Approximate values: calculated results with some random noise added.

Evaluating the change in the band-edge discontinuities (Ge side minus Si side) for Pb_Ge or Pb_Si at the Ge/Si(111) interface (sheet concentration of 1.95×10¹⁴ atoms/cm²) with approximate HSE06 gives about -0.03 eV.
For Sn substituting for Ge or Si at the interface of Ge grown on Si₀.₂₅Ge₀.₇₅(001) (sheet concentration of 1.59×10¹⁴ atoms/cm²) (remark: the alloy is an ordered stand-in), the bulk-to-interface segregation energy ΔE_seg (Si₀.₂₅Ge₀.₇₅ bulk reference) expected from approximate HSE06 is 0.0 eV.
System: the In₀.₄₃₇₅Al₀.₅₆₂₅P–MgS heterointerface, strained to GaAs (110) (remark: this method failed a lab check: barrier for electrons); functional: approximate HSE06 + SOC; conduction band offset ΔEc (positive if lower in In₀.₄₃₇₅Al₀.₅₆₂₅P): about 0.50 eV.
In the case of TeO2 on WSe2 (remark: this method failed a lab check: barrier for holes), the valence band offset ΔEv (positive if lower in TeO₂) from approximate r²SCAN+rVV10 with HSE06 band edges is about 1.1 eV.
Approximate HSE06 puts the binding energy Eb (energy released on pairing) for neutral pair from neutral constituents for Mg on Si's site next to interstitial F in alpha-quartz SiO2 (P3221) (remark: Mg_Si–F_i(0) can rearrange into a lower defect; Mg_Si–F_i can rearrange into a lower defect; the host may rearrange around Mg_Si(0); F_i can rearrange into a lower defect) at 1.9 eV.
System: the Ga-for-Ge substitution on the amorphous side of the Ti₀.₅₀(Si,Ge)0.50/Si₀.₅Ge₀.₅ junction (sample 11, site 11, local environment: 5 Ti, 2 Ge, 1 Si); functional: approximate HSE06 + SOC; energy change on segregation from the bulk: about -0.75 eV.
The entry for C on S's site next to F on S's site in 2H-MoS2 (P63/mmc) (remark: at or just beyond a band edge in HSE06) records the approximate HSE06 ε(0/+) − Ev as about 0.27 eV.
Approximate r²SCAN predicts the ε(-/0) − Ev for F_O–F_O in zirconium orthosilicate (I4₁/amd, #141) (remark: F_O–F_O(0) has rearranged away from the named sites; the host may rearrange around F_O–F_O(0); the host may rearrange around F_O–F_O(-1)) to be about 4.93 eV.
Applied to the InSb–In₀.₆₂₅Al₀.₀₆₂₅Ga₀.₃₁₂₅Sb heterointerface, strained to InSb (001) (remark: a layer has next to no gap), approximate HSE06 + SOC gives the valence band offset ΔEv (positive if lower in In₀.₆₂₅Al₀.₀₆₂₅Ga₀.₃₁₂₅Sb) as -0.10 eV.
Applied to Mg substituting for Ge or Si at the interface of Ge grown on Si₀.₂₅Ge₀.₇₅(001) (sheet concentration of 1.59×10¹⁴ atoms/cm²) (remark: the alloy is an ordered stand-in), approximate r²SCAN gives the relative energy when substituting for Ge in the bulk-like region of Ge (main interface site = 0) as 0.0 eV.
The valence band offset ΔEv (positive if lower in β-Al₀.₅Ga₁.₅O₃) that approximate dielectric-dependent hybrid + SOC assigns to β-Al1.25In0.5Ga0.25O3/β-Al0.5Ga1.5O3 on β-Ga2O3(010) (remark: this method failed a lab check: barrier for holes) is about -0.26 eV.
For the valence band offset ΔEv (positive if lower in PbO) for a bilayer with PbO on top of MoSeS (remark: this method failed a lab check: barrier for holes), the approximate r²SCAN+rVV10 with HSE06 band edges value is -0.90 eV.
